Learned estimates of DFT results for known or invented materials (not simulated directly)

According to ML-DFT-HSE06, the (100) facet of lithium zinc arsenide (LiZnAs) in F-43m, #216 (from the bulk band edges) has an ionisation energy of 3.97 eV.